Estimated by a model fitted to DFT

{"formula": "BeAl2O4(100) covered by Sn(100)", "xc": "ML-r2SCAN+rVV10", "remark": "this method failed a lab check: a work of adhesion's change between two substrates", "ideal work of separation (W_sep) [J m⁻²]": 0.9}
{"formula": "cubic LaBi(100) grown on tetragonal Ag2BaGeS4(001)", "xc": "ML-r2SCAN+rVV10", "remark": "this method failed a lab check: work of separation", "separation work [J m⁻²]": 1}
{"formula": "Cmcm HfGe2(001) on Pnma GaO2H(100)", "xc": "ML-r2SCAN+rVV10", "remark": "this method failed a lab check: work of separation", "separation work [J m⁻²]": 0.7}
{"formula": "tetragonal Sn(100) grown on hexagonal LiPd(10-10)", "xc": "ML-r2SCAN+rVV10", "separation work [J m⁻²]": 2.5}
{"formula": "NaF(110) covered by In(101)", "xc": "ML-r2SCAN+rVV10", "remark": "this method failed a lab check: a work of adhesion's change between two substrates", "ideal work of separation (W_sep) [J m⁻²]": 0.4}
{"formula": "orthorhombic LaGaO3(001) grown on tetragonal WO3(001)", "xc": "ML-r2SCAN+rVV10", "separation work [J m⁻²]": 1.1}
{"formula": "rhombohedral NiS(11-20) grown on cubic Au(100)", "xc": "ML-r2SCAN+rVV10", "separation work [J m⁻²]": 1.5}
{"formula": "orthorhombic NiSi(001) grown on tetragonal In(001)", "xc": "ML-r2SCAN+rVV10", "separation work [J m⁻²]": 1.8}
{"formula": "tetragonal TaNi2(110) grown on cubic Al(110)", "xc": "ML-r2SCAN+rVV10", "separation work [J m⁻²]": 3.8}
{"formula": "Fm-3m Cu(110) on I-42d AgInSe2(110)", "xc": "ML-r2SCAN+rVV10", "remark": "this method failed a lab check: work of separation", "separation work [J m⁻²]": 1.6}
{"formula": "cubic NbRh3(110) grown on hexagonal Ru7B3(11-20)", "xc": "ML-r2SCAN+rVV10", "separation work [J m⁻²]": 5.1}
{"formula": "tetragonal WSi2(101) grown on tetragonal NaMgAs(101)", "xc": "ML-r2SCAN+rVV10", "remark": "this method failed a lab check: work of separation", "separation work [J m⁻²]": 1.2}